Estimates from a network trained on simulations for known or invented materials (not first-principles results).

monolayer Sb2Te3 on Rh(100) by ML-r²SCAN+rVV10 with HSE06 band edges (remark: this method failed a lab check) -> n-type SBH -0.1 eV